Note: every value here is a machine-learned estimate of the named method's result; none was calculated or measured. Some random noise has been added.

The predicted neutral-pair binding energy (positive when the pair is more stable than its separate neutral parts) for CeO2 with one Sr atom in place of a host Ce atom sitting right next to a vacant Ce site, using ML-estimated HSE06, is -0.8 eV.
In ML-estimated r2SCAN, the work of separation (relaxed separated slabs minus the joined interface, per unit area, with the impurity on its preferred side) associated with the Ag(001)/rhombohedral MoB2-type MoB2(10-14) interface with Si at a coverage of 0.56 ML (remark: not checked against measurements) is 1.47 J/m².
The ML-estimated HSE06 value of the binding energy (cost of moving the two defects far apart, all species neutral) for an interstitial N atom in the first coordination shell of a single Zr interstitial in SiGe, ordered as zinc blende (the real alloy is random) is 2.2 eV.
For a single Ga atom replacing Si where YRh2 meets Si(001) (remark: an idealized interface), the bulk-to-interface transfer energy (dopant energy at the best interface site minus that in the semiconductor) at the ML-estimated r2SCAN level of theory is about -1.4 eV.
For a layer of Al3Sc(111) on a substrate of TaSi2(0001) (C40 structure) with 1.0e15 atoms/cm² of F sandwiched between them (remark: this method has passed no lab check, and failed one on pairs that react), the interfacial work of separation (both surfaces relaxed, impurity retained by the one that binds it more strongly) expected from ML-estimated r2SCAN+rVV10 is 1.0 J/m².
Within the ML-estimated r2SCAN approximation, the bulk-to-interface transfer energy (dopant energy at the best interface site minus that in the semiconductor) for interstitial O at the interface of SiGe(001) with an overlayer of ScAg (remark: an idealized interface) takes the value -2.0 eV.
[ML-estimated HSE06] The capture energy (drop in energy on adding one neutral interstitial to the neutral cluster) for the As4V cluster in silicon with one Co atom in an interstitial position attached is 2.0 eV.
The ML-estimated r2SCAN result for the work of separation of the Pt(111)/corundum-type Al2O3(11-20) boundary decorated with 5.6 atoms of Cr per square nanometre (remark: not checked against measurements) is about 0.9 J/m2.
Next is one W atom in an interstitial position at the junction of amorphous SnO2 and Si(001) (remark: an idealized interface; a learned potential made the glass), where ML-estimated r2SCAN puts the interfacial segregation energy (energy at the preferred interface site, taking the semiconductor interior as zero) at about -0.1 eV.
Question: For substitutional Ru on the Si site and Nb substituting for Si side by side in SiGe, ordered as zinc blende (the real alloy is random), what is the pairing energy (isolated neutral defects minus neutral pair, positive if bound) in ML-estimated HSE06? Answer: about 1.3 eV.
The entry for the In-on-Si substitution sitting between the amorphous Si0.7Ge0.3O2 film and the Si(001) surface (remark: an idealized interface; a learned potential made the glass) records the ML-estimated r2SCAN bulk-to-interface segregation energy as about -1.0 eV.
The table lists the ML-estimated HSE06 neutral-pair binding energy for the O vacancy paired with the As_O substitutional defect at nearest-neighbour distance in rock-salt MgO as 3.4 eV.
The ML-estimated HSE06 result for the binding energy (cost of moving the two defects far apart, all species neutral) of the 1NN complex of the Pt interstitial with the N monovacancy in β-Si3N4 is 5.8 eV.
The ML-estimated r2SCAN+rVV10 result for the work of separation (relaxed separated slabs minus the joined interface, per unit area, with the impurity on its preferred side) of TiN(001) deposited over 2.7e14 atoms/cm² of Al on TaSi2(10-11) (C40 structure) (remark: this method has passed no lab check, and failed one on pairs that react) is about 1.51 J/m².
Within the ML-estimated r2SCAN approximation, the interfacial segregation energy for the Sc_i defect at the interface between ScCo (relaxed from COD 1523971) and Si(110) (remark: an idealized interface) takes the value about -2.29 eV.
Within the ML-estimated r2SCAN approximation, the work of separation after relaxation for a film of Nb(110) on orthorhombic perovskite-type LaScO3(010) with Zr at a coverage of 3/4 ML at the interface (remark: not checked against measurements) takes the value 2.03 J/m2.
At the ML-estimated HSE06 level, the neutral-interstitial binding energy for a complex of one vacancy and three Ga on adjoining lattice sites in Ge (Fd-3m) with an extra Mo atom between lattice sites attached is about 2.9 eV.
